# Predictions of a model fitted to DFT for known or invented materials (not calculations)

When melt-quenched amorphous La0.64Si0.36O1.39N0.19 is calculated with ML-r2SCAN (remark: a learned potential made the glass), the energy of formation is -3.21 eV per atom.

When rhombohedral BiFrTe2 (R-3m, rhombohedral) is calculated with ML-r2SCAN+rVV10 and HSE06, the total (electronic + ionic) dielectric constant is 30.9.